These calculated values have been blurred a little, so none is exact.

Estimated per-defect segregation energy for a Σ5(210) grain boundary in Cu with C in hole 1 (approximate r2SCAN (Ansatz, on a learned potential's structure, grain ang: 15, mesh ang: 56)): about -1.0 eV.
Note on C in place of Ge or Si at the interface of Ge on Si0.25Ge0.75(001) (1.59×10¹⁴ per cm²) (remark: the alloy is an ordered stand-in): energy relative to the main interface site (Si site, third atomic layer of Si₀.₂₅Ge₀.₇₅) with approximate r²SCAN is -0.06 eV.
Approximate r2SCAN+rVV10 with HSE06 band edges conduction band offset ΔE_c (positive if lower in the substrate) for P-3m1 Ge2Sb2Te5(0001) on P63/mmc GaSe(0001): -0.8 eV.
We report the approximate r2SCAN+rVV10 with HSE06 band edges conduction band offset ΔE_c (positive if lower in the substrate) for a film of Sc₂S₃(001) on rhombohedral GeTe(11-20) as about 0.0 eV.
In the approximate HSE06 description of Ba on Hf's site next to N on O's site in monoclinic HfO2 (P21/c) (remark: Ba_Hf–N_O(0) has rearranged away from the named sites; the host may rearrange around Ba_Hf–N_O(0); the host may rearrange around Ba_Hf(0)), the complex binding energy (energy cost of separating the pair) for neutral pair from neutral constituents is 2.42 eV.
Turning to the β-(Al₀.₃₇₅Ga₀.₆₂₅)₂O₃/β-(Al₀.₇₅Ga₀.₂₅)₂O₃ interface on a (010) β-Al₁.₅Ga₀.₅O₃ substrate, the approximate dielectric-dependent hybrid + spin-orbit coupling conduction band offset ΔE_c (positive if lower in the first layer) amounts to about 0.62 eV.
With the approximate HSE06 functional, the highest saddle-point energy for solute jumps for vacancy-mediated O diffusion on the Se sublattice in bulk 2H-WSe₂ (P6₃/mmc, q=0) works out to 4.3 eV.
The minimum segregation energy obtained with approximate r²SCAN for Al in Ir at 550 K is about -0.58 eV.
The entry for C vacancy in 4H-SiC (P63mc) records the approximate HSE06 charge-state transition level (0/-1) under the CBM as about 0.7 eV.
The valence band offset ΔE_v (positive if lower in the top layer) for a vertical Mo₀.₅W₀.₅Te₂/PtSe₂ heterostructure of monolayers (remark: this method failed a lab check: barrier for holes), according to approximate r2SCAN+rVV10 with HSE06 band edges, is about -0.6 eV.
We report the approximate r²SCAN highest saddle-point energy for solute jumps for N migration by the vacancy mechanism in LaAlO3 (R-3c, rhombohedral, on O's site, paired with a vacancy of O, charge +1) as 1.3 eV.
